Surrogate-model predictions

1. bulk 2H-MoS2, substitutional Re on the Mo site adjacent to interstitial Cr: ML-estimated HSE06 pair binding energy at total charge +2 -0.11 eV